Properties predicted by machine learning for known or invented materials

[ML-r2SCAN, quasi-harmonic to first order] LaNb₃Fe₂Sb₂Se₂ (I4/mmm): mean linear thermal expansion coefficient at 300 K from r2SCAN = 10.0 ×10⁻⁶ K⁻¹